{"compound": "Ni2Cd4Al9Sb15P8", "space_group": "P21/c, no. 14", "system": "temperature: 300", "method": "ML-r2SCAN+rVV10", "direction-averaged phonon thermal conductivity of the isotopically pure crystal at 300 K from the Boltzmann transport equation with r2SCAN [W/m·K]": 4}
{"compound": "ScSiS3", "space_group": "P-31m, no. 162", "system": "S vacancy (v_S) diffusion, ion charge: -2, path: the easiest", "method": "ML-HSE06 on a learned potential's paths", "migration energy barrier [eV]": 1.4}
{"compound": "MgP2O6", "space_group": "C2/c", "system": "Pd on Mg's site", "method": "ML-DD-RSH-CAM", "remark": "further charges may be stable", "(0/-1) level relative to the valence band maximum [eV]": 7.7}
{"compound": "HfSr2SiTe2O12", "space_group": "P21, no. 4", "system": "substitutional F on the O site (FO)", "method": "ML-r2SCAN with HSE06 band edges", "remark": "further charges may be stable", "(0/-1) level relative to the valence band maximum [eV]": 3.4}
{"compound": "amorphous Hf59Si33Mg8 oxide", "method": "ML-r2SCAN with HSE06's shift", "remark": "a learned potential made the glass; this method failed a lab check", "predicted band gap energy by the Tauc method [eV]": 5.8}
{"compound": "Ir3W4", "space_group": "Pnma", "method": "ML-r2SCAN meta-GGA", "remark": "without LO-TO splitting", "highest-frequency Γ mode without LO–TO splitting [cm^-1]": 227}
{"compound": "ZrC (100)–1L-MoSi2N4 interface", "method": "ML-r2SCAN+rVV10", "unrelaxed interfacial cleavage energy [J m⁻²]": 0.4}
{"compound": "BaS", "space_group": "Fm-3m", "system": "P on S's site", "method": "ML-HSE06 hybrid DFT", "remark": "further charges may be stable", "(0/-1) level relative to the valence band maximum [eV]": 1.7}
{"compound": "Hg2Fe2Tl6Al5Cs", "space_group": "C222, no. 21", "method": "ML-r2SCAN meta-GGA", "ρ(300 K) [μΩ·cm]": 71}
{"compound": "MnLi2Ge(001) surface", "space_group": "I4/mmm, no. 139", "method": "ML-r2SCAN meta-GGA", "surface formation energy [J m⁻²]": 0.7}
{"compound": "WIn2O6", "space_group": "P42/mnm, no. 136", "method": "ML-r2SCAN, quasi-harmonic to first order", "mean linear thermal expansion coefficient at 300 K from r2SCAN [ppm/K]": 4}
{"compound": "AlGeAuSe5", "space_group": "P1, no. 1", "method": "ML-r2SCAN+rVV10", "hole effective mass [m0]": 1.1}